Learned estimates of DFT results for real and hypothetical materials (not calculations)

formula, space group, functional, result
Mg12Pt6Y5Zr3, P4/mmm, ML-DFT-r2SCAN, elastic tensor component C33 101 GPa
Ag3AsLa4O7S3, P-31c, "ML-r²SCAN, of the electrons alone, at long wavelengths", refractive index anisotropy (Δn) 0.04
GeMnTa2, P4/mmm, ML-DFT-r2SCAN, elastic tensor component C44 109 GPa
La3Nd9STe8Tl3, Pm, ML-r²SCAN+rVV10, real part of the dielectric constant at a wavelength of 633 nm 2